These notes report only estimates from a machine-learned model of what the named methods would give, not calculations or measurements. Some random noise has been added.

For a system consisting of the Pd(111)/PtCoO2(01-12) (delafossite structure) junction incorporating 11.6 F atoms per square nanometre (remark: this method has passed no lab check, and failed one on pairs that react), the estimated r2SCAN+rVV10 relaxed work of adhesion is 2.5 J/m2.
With exchange and correlation described by estimated HSE06, the complex binding energy (sum of the two neutral formation energies minus that of the neutral pair) for one vanadium atom in place of a host Mg atom and a single B atom replacing Mg side by side in rock-salt MgO is about 1.39 eV.
Modelling one H atom in place of a host Si atom immediately neighbouring W on the Si sublattice in Si (Fd-3m) with estimated HSE06, one finds that the binding energy (cost of moving the two defects far apart, all species neutral) is 2.1 eV.
If you need the neutral-pair binding energy for Si occupying one S site with Co occupying one Mo site as its nearest neighbour in monolayer MoS2, estimated HSE06 gives about 1.7 eV.
For a system consisting of Be at a site normally held by Ge placed at the Pd2Si-on-Ge(111) interface (remark: an idealized interface), the estimated r2SCAN segregation energy (best interface site versus semiconductor bulk, negative values favour pile-up) is -1.0 eV.
